* Pt4 Sc3 Si4 (space group Immm): ML-r2SCAN unscreened plasma frequency 3.10 eV
* Ir5Zn2Ga2 (space group C2/m): ML-r2SCAN unscreened plasma frequency 3.93 eV
* N4 Nd3 Zr1 (space group P-3m1): ML-r2SCAN unscreened plasma frequency 2.91 eV
* RuSb4 (space group Immm): ML-r2SCAN+rVV10 unscreened plasma frequency 0.94 eV
* Ba3Sn2Te20Rh5 (space group R3m): ML-r2SCAN+rVV10 unscreened plasma frequency 1.56 eV
* Cr4 Ge2 Zn1 (space group R-3m): ML-r2SCAN unscreened plasma frequency 2.58 eV
* Ag1 S1 Sb1 (space group Pmn2_1): ML-r2SCAN unscreened plasma frequency 2.93 eV
* Hf3 N1 Zn1 (space group Cmcm): ML-r2SCAN unscreened plasma frequency 3.74 eV
* Al3 Ga1 Gd2 Mn4 Nb2 (space group P4mm): ML-r2SCAN unscreened plasma frequency 2.22 eV
* Hf2 Pt12 Si7 (space group P-3): ML-r2SCAN unscreened plasma frequency 2.52 eV
* Cu2NiSi (space group Pmm2): ML-r2SCAN unscreened plasma frequency 6.42 eV
* Ir2 Ni1 Sc4 (space group R-3m): ML-r2SCAN unscreened plasma frequency 3.92 eV
* Al2 Ga1 Ti2 (space group P4/m): ML-r2SCAN unscreened plasma frequency 3.24 eV
* NaSn2Te3 (space group Pnma): ML-r2SCAN+rVV10 unscreened plasma frequency 2.12 eV
* Cu1 Fe3 Hf4 (space group R3m): ML-r2SCAN unscreened plasma frequency 3.12 eV
* Al2Ge (space group P21/m): ML-r2SCAN unscreened plasma frequency 7.60 eV